Machine-learning estimates, not calculations

Compound & Method & Work of separation [J/m²] \\
\hline
P-421c Pd4S(100) on P6/mmm ScB2(0001) & ML-estimated r2SCAN+rVV10 & 4.6 \\